Surrogate-model predictions

| compound | method | remark | result |
|---|---|---|---|
| Be(0001) on TaN(001) (rock salt structure) | surrogate r²SCAN+rVV10 | this method has passed no lab check, and failed one on pairs that react | work of interfacial separation per unit area 2.6 J/m2 |
| AuZn(111) on Ni$_{3}$Si(111) | surrogate r²SCAN+rVV10 | - | interface separation energy 2.9 J/m2 |